Machine-learning estimates, not calculations

compound, space group, case, method, binding energy (positive if they attract) (Fermi level at the valence band's top) [eV]
2H-WS2, P63/mmc, Cl on S's site next to Mg on W's site, ML-predicted HSE06, 1.24